Machine-learning estimates for materials that may not exist (not calculations)

ML-r2SCAN+rVV10 with HSE06 band edges run on MgZn2Se3 [Cc], Zn on Se's site (remark: further charges may be stable) finished: transition level ε(+1/0) measured from the VBM = 1.7 eV
ML-DFT (r2SCAN) run on Se₂As₃Sb [No. 5] finished: isotopically pure average lattice thermal conductivity at room temperature (r2SCAN, BTE) = 2.4 W/(m K)
ML-DFT (r2SCAN) run on CsCa2SiN3 [P42/mnm] finished: high-frequency dielectric constant ε∞ (r2SCAN) = 4.8
ML-DD-RSH-CAM run on WZrCaO₆ [No. 163], Mg_Zr (remark: further charges may be stable) finished: transition level ε(0/−1) measured from the VBM = 2.4 eV
ML-DFT (r2SCAN) run on YIr on β-Ga2O3(-201) finished: interfacial energy per unit area (γ_int) = -2.3 J/m2
ML-r2SCAN+rVV10 with HSE06 band edges run on interface between Tl(0001) and ZnAl₂O₄(001) (spinel structure) finished: Schottky barrier height for electrons = 2.1 eV
ML-r2SCAN with HSE06 band edges run on Sc2Cu2As2WO13 [P21], W on Sc's site (remark: further charges may be stable) finished: transition level ε(+1/0) measured from the VBM = 2.9 eV
ML-r2SCAN+rVV10 run on interface between Pd(001) and TiC(110) (rock salt structure) (remark: this method failed a lab check) finished: work of separation = 4.5 J/m2